# Output of a DFT surrogate for possibly hypothetical materials

[ML-r²SCAN] Na4Hg2O (Fddd): energy of formation = -0.6 eV/atom
[ML-r²SCAN] S6Mg6Si (No. 166): energy of formation = -1.4 eV/atom
[ML-r²SCAN] Cu2Mo4O13 (No. 2): energy of formation = -1.8 eV/atom
[ML-r²SCAN] La2Zn3Au3 (Pm-3m): energy of formation = -0.5 eV/atom
[ML-r2SCAN+rVV10] TaBi2Ir2O12 (No. 65): energy of formation = -1.3 eV/atom
[ML-r²SCAN] TaRhPd (No. 123): energy of formation = -0.5 eV/atom
[ML-r2SCAN+rVV10] CsRb2Cu3As2 (No. 166): energy of formation = -0.4 eV/atom
[ML-HSE06] Cu3Ag3Sn4In6P12 (No. 160): energy of formation = -0.1 eV/atom